* Cu2PaBr4Cl2 in C2/m: ML-r²SCAN+rVV10 shifted to the HSE06 gap constringence 27.5
* C5Ge9N9O2S in P-1, No. 2: ML-r²SCAN+rVV10 shifted to the HSE06 gap constringence 12.1
* SrBiGaSc2O7 in Cmm2: ML-r²SCAN shifted to the HSE06 gap constringence 27.8
* AgBi2Se3F in Fdd2, No. 43: ML-r²SCAN shifted to the HSE06 gap constringence 5.77
* Nb3VO6(SO4)4 in P-1, No. 2: ML-r²SCAN+rVV10 shifted to the HSE06 gap constringence 15.8
* C6H10Cl4N2Pt in P21/c, No. 14: ML-r²SCAN shifted to the HSE06 gap + spin-orbit coupling constringence 17.7
* SrZn4F10 in I4/mmm, No. 139: ML-r²SCAN shifted to the HSE06 gap constringence 91
* YAg(SO4)2 in R-3, No. 148: ML-r²SCAN shifted to the HSE06 gap constringence 69